Please note that all values here are machine-learned estimates of the indicated method's results, not actual calculations or measurements. Some random noise has been added.

According to ML-HSE06, the binding energy (drop in energy from two distant neutral defects to one neutral pair) for a complex of La on the C sublattice and substitutional Mn at nearest-neighbour separation in diamond equals 3.28 eV.
The ML-HSE06 number for the defect-pair binding energy of an interstitial Pd atom adjacent to Cr at a site normally held by Ge in quartz-type GeO2 (remark: all defects neutral) is 3.76 eV.
Applied to α-Al2O3 with Ru on the Al sublattice sitting right next to N occupying one O site (remark: all defects neutral), ML-HSE06 gives the defect-pair binding energy as about 1.11 eV.
When BAs (F-43m) containing the Sb_B substitutional defect and H at an interstitial site as nearest neighbours is treated with ML-HSE06, the binding energy (energy released when two neutral defects form a neutral pair) is 0.45 eV.
The short answer is that the ML-HSE06 defect-pair binding energy for vanadium substituting for Al next to the V_N defect in AlN (remark: all defects neutral) is 1.81 eV.
